Machine-learning estimates, not calculations

{"compound": "Ru₅Si₃(100) [Pbam] on a ScSe(100) [Fm-3m] substrate", "method": "ML-r2SCAN+rVV10", "work of separation [J/m²]": 2.54}
{"compound": "CrB₄(101) [Pnnm] on a Sr₃Ti₂O₇(001) [I4/mmm] substrate", "method": "ML-r2SCAN+rVV10", "remark": "this method failed a lab check: work of separation", "work of separation [J/m²]": 0.96}
{"compound": "Cmcm VB(001) on I4/mcm Co2B(101)", "method": "ML-r2SCAN+rVV10", "work of separation [J/m²]": 5.66}
{"compound": "In(101) [I4/mmm] on a Mo₂B(001) [I4/mcm] substrate", "method": "ML-r2SCAN+rVV10", "work of separation [J/m²]": 2.93}
{"compound": "InN(11-20) [P6₃mc] on a Mg₃NF₃(100) [Pm-3m] substrate", "method": "ML-r2SCAN+rVV10", "work of separation [J/m²]": 1.55}
{"compound": "YMg(100) [Pm-3m] on an InTaO₄(110) [P2/c] substrate", "method": "ML-r2SCAN+rVV10", "remark": "this method failed a lab check: work of separation", "work of separation [J/m²]": 3.31}
{"compound": "HfO₂(10-1) [P2₁/c] on a BaTiO₃(100) [P4mm] substrate", "method": "ML-r2SCAN+rVV10", "work of separation [J/m²]": 1.59}
{"compound": "TiB₂(10-12) [P6/mmm] on a Ni₃Se₂(01-12) [R32] substrate", "method": "ML-r2SCAN+rVV10", "work of separation [J/m²]": 2.67}
{"compound": "Pnna BiTaO4(010) on Pm-3m BaSnO3(110)", "method": "ML-r2SCAN+rVV10", "work of separation [J/m²]": 0.88}
{"compound": "W₂C(010) [Pbcn] on a Ta₅Ge₃(110) [I4/mcm] substrate", "method": "ML-r2SCAN+rVV10", "work of separation [J/m²]": 5.46}
{"compound": "ZrSi₂(001) [Cmcm] on an InTe(111) [Fm-3m] substrate", "method": "ML-r2SCAN+rVV10", "work of separation [J/m²]": 1.14}
{"compound": "P41212 SiO2(001) on F-43m BeS(100)", "method": "ML-r2SCAN+rVV10", "work of separation [J/m²]": 2.95}